| formula | space group | functional | remark | result |
|---|---|---|---|---|
| amorphous Ti₁₅.₉Sc₁₂.₄Si₇.₁O₆₄.₆ | - | an ML model of a learned potential | - | volumetric mass density 3.72 g/cc |
| Cu₃Al(100) [Pmmn] deposited on LaYO₃(001) [Pnma] | - | ML-r2SCAN+rVV10 with HSE06 band edges | this method failed a lab check | n-type barrier height 2.94 eV |
| amorphous Ca₁₈.₉Ta₁₁Al₉.₄O₆₀.₆ | - | ML-r2SCAN+rVV10 | a learned potential made the glass | volumetric mass density 4.83 g/cc |
| barium beryllium zirconium oxide Ba₂Be₂ZrO₆ | R3̄m | ML-HSE06 with spin-orbit coupling where it matters, over all directions | - | conduction-band effective mass 1.10 m₀ |